hexagonal Hf3TmB8 (No. 191); ML-DFT-r2SCAN; shear elastic modulus: 236 GPa
orthorhombic CaV2O9Nb2 (No. 62); ML-r²SCAN+U; shear elastic modulus: 72 GPa